Estimated by a model fitted to DFT

Task: estimate the estimated r2SCAN+rVV10 result for VRh3 (110) covered by PtGe2 (110).
Answer: W_sep 3.7 J/m2

Task: estimate the estimated r2SCAN+rVV10 result for Fm-3m Ni(110) on P-3m1 CaO2H2(0001) (remark: this method failed a lab check: work of separation).
Answer: W_sep 0.7 J/m2